# Estimates from a network trained on simulations for known or invented materials

ML-RPBE run on orthorhombic Ti2NbAl(110) finished: chlorine adsorption energy calculated with the RPBE functional = -2.08 eV